stack with a mixed oxide of lanthanum (50%) and ytterbium (50%) between amorphous SiO<sub>2</sub> and amorphous HfO<sub>2</sub>
functional: ML-DFT (r2SCAN)
remark: a learned potential made the glass; this method failed a lab check; the HfO2 is largely crystalline
ΔVt: -0.47 V

stack with a mixed oxide of zirconium (75%) and polonium (25%) between amorphous SiO<sub>2</sub> and amorphous HfO<sub>2</sub>
functional: ML-DFT (r2SCAN)
remark: a learned potential made the glass; this method failed a lab check; the HfO2 is largely crystalline
ΔVt: -0.53 V

amorphous SiO2/HfO2 with an oxide layer of 75% Be and 25% Mg
functional: ML-DFT (r2SCAN)
remark: a learned potential made the glass; this method failed a lab check; the HfO2 is largely crystalline
ΔVt: -0.03 V

stack with Tl oxide between amorphous SiO<sub>2</sub> and amorphous HfO<sub>2</sub> at a coverage of 10.9×10¹⁴ cations/cm²
functional: ML-DFT (r2SCAN)
remark: a learned potential made the glass; this method failed a lab check; the HfO2 is largely crystalline
ΔVt: -1.16 V

stack with a mixed oxide of tantalum (75%) and magnesium (25%) between amorphous SiO<sub>2</sub> and amorphous HfO<sub>2</sub>
functional: ML-DFT (r2SCAN)
remark: a learned potential made the glass; this method failed a lab check; the HfO2 is largely crystalline
ΔVt: -0.16 V

amorphous SiO2/HfO2 with an oxide layer of 75% U and 25% Be
functional: ML-DFT (r2SCAN)
remark: a learned potential made the glass; this method failed a lab check; the HfO2 is largely crystalline
ΔVt: -0.14 V

stack with Sr oxide between amorphous SiO<sub>2</sub> and amorphous HfO<sub>2</sub> at a coverage of 10.9×10¹⁴ cations/cm²
functional: ML-DFT (r2SCAN)
remark: a learned potential made the glass; this method failed a lab check; the HfO2 is largely crystalline
ΔVt: -1.15 V

amorphous SiO2/HfO2 with an oxide layer of 75% Pr and 25% Sn
functional: ML-DFT (r2SCAN)
remark: a learned potential made the glass; this method failed a lab check; the HfO2 is largely crystalline
ΔVt: -0.49 V

stack with a mixed oxide of strontium (75%) and germanium (25%) between amorphous SiO<sub>2</sub> and amorphous HfO<sub>2</sub>
functional: ML-DFT (r2SCAN)
remark: a learned potential made the glass; this method failed a lab check; the HfO2 is largely crystalline
ΔVt: -0.92 V

amorphous SiO2/HfO2 with an oxide layer of 75% Be and 25% Mo
functional: ML-DFT (r2SCAN)
remark: a learned potential made the glass; this method failed a lab check; the HfO2 is largely crystalline
ΔVt: 0.08 V

amorphous SiO2/HfO2 with an oxide layer of 75% Pm and 25% Sr
functional: ML-DFT (r2SCAN)
remark: a learned potential made the glass; this method failed a lab check; the HfO2 is largely crystalline
ΔVt: -0.75 V

amorphous SiO2/HfO2 with an oxide layer of 75% P and 25% Mg
functional: ML-DFT (r2SCAN)
remark: a learned potential made the glass; this method failed a lab check; the HfO2 is largely crystalline
ΔVt: -0.41 V

amorphous SiO2/HfO2 with an oxide layer of 75% Li and 25% Ga
functional: ML-DFT (r2SCAN)
remark: a learned potential made the glass; this method failed a lab check; the HfO2 is largely crystalline
ΔVt: -0.70 V

amorphous SiO2/HfO2 with an oxide layer of 75% Lu and 25% Mg
functional: ML-DFT (r2SCAN)
remark: a learned potential made the glass; this method failed a lab check; the HfO2 is largely crystalline
ΔVt: -0.26 V

amorphous SiO2/HfO2 with an oxide layer of 50% Li and 50% V
functional: ML-DFT (r2SCAN)
remark: a learned potential made the glass; this method failed a lab check; the HfO2 is largely crystalline
ΔVt: -0.72 V

stack with a mixed oxide of gallium (75%) and cerium (25%) between amorphous SiO<sub>2</sub> and amorphous HfO<sub>2</sub>
functional: ML-DFT (r2SCAN)
remark: a learned potential made the glass; this method failed a lab check; the HfO2 is largely crystalline
ΔVt: -0.11 V

stack with a mixed oxide of terbium (50%) and thulium (50%) between amorphous SiO<sub>2</sub> and amorphous HfO<sub>2</sub>
functional: ML-DFT (r2SCAN)
remark: a learned potential made the glass; this method failed a lab check; the HfO2 is largely crystalline
ΔVt: -0.33 V

stack with a mixed oxide of indium (75%) and lithium (25%) between amorphous SiO<sub>2</sub> and amorphous HfO<sub>2</sub>
functional: ML-DFT (r2SCAN)
remark: a learned potential made the glass; this method failed a lab check; the HfO2 is largely crystalline
ΔVt: -0.42 V

amorphous SiO2/HfO2 with an oxide layer of 75% Cs and 25% Ba
functional: ML-DFT (r2SCAN)
remark: a learned potential made the glass; this method failed a lab check; the HfO2 is largely crystalline
ΔVt: -2.08 V

stack with a mixed oxide of actinium (75%) and germanium (25%) between amorphous SiO<sub>2</sub> and amorphous HfO<sub>2</sub>
functional: ML-DFT (r2SCAN)
remark: a learned potential made the glass; this method failed a lab check; the HfO2 is largely crystalline
ΔVt: -0.53 V

amorphous SiO2/HfO2 with an oxide layer of 50% Ce and 50% Y
functional: ML-DFT (r2SCAN)
remark: a learned potential made the glass; this method failed a lab check; the HfO2 is largely crystalline
ΔVt: -0.45 V

amorphous SiO2/HfO2 with an oxide layer of 75% Ag and 25% Ta
functional: ML-DFT (r2SCAN)
remark: a learned potential made the glass; this method failed a lab check; the HfO2 is largely crystalline
ΔVt: -0.86 V

stack with a mixed oxide of tantalum (75%) and lutetium (25%) between amorphous SiO<sub>2</sub> and amorphous HfO<sub>2</sub>
functional: ML-DFT (r2SCAN)
remark: a learned potential made the glass; this method failed a lab check; the HfO2 is largely crystalline
ΔVt: -0.08 V

stack with Sc oxide between amorphous SiO<sub>2</sub> and amorphous HfO<sub>2</sub> at a coverage of 3.6×10¹⁴ cations/cm²
functional: ML-DFT (r2SCAN)
remark: a learned potential made the glass; this method failed a lab check; the HfO2 is largely crystalline
ΔVt: -0.12 V